Estimated by a model fitted to DFT

Crystal & Space group & Case & Functional & Remark & Result \\
\hline
bixbyite In$_{2}$O$_{3}$ & - & tungsten at the indium position paired with silver at the indium position & surrogate HSE & shallow levels aren't counted & (2+/3+) charge transition level above the VBM 0.11 eV \\
baddeleyite (ZrO$_{2}$) & - & fluorine interstitial paired with sodium at the zirconium position & estimated HSE & shallow levels aren't counted & (2-/-) charge transition level above the VBM 1.26 eV \\
alpha-Al2O3 & R-3c & Ge on Al's site next to interstitial Cr & ML-predicted HSE & shallow levels aren't counted & (3-/2-) charge transition level above the VBM 7.69 eV \\
beta-Si$_{3}$N$_{4}$ & - & oxygen interstitial paired with gallium at the silicon position & surrogate HSE & shallow levels aren't counted & (3-/-) charge transition level above the VBM 2.99 eV \\